Surrogate-model predictions:

When Sc4Al9Ga3Te6S18 in I41/amd, No. 141 is calculated with ML-r2SCAN, the compression modulus is 53 GPa.

We ran ML-r²SCAN+rVV10 on H6C4Br3NO4 in P21, No. 4 and found that its compression modulus is 16 GPa.

When copper uranate (CuUO4) in P21/c, No. 14 is calculated with ML-r2SCAN, the compression modulus is 120 GPa.

We ran ML-r2SCAN on Cu16MnGa15Se24S8 in P1, No. 1 and found that its compression modulus is 71 GPa.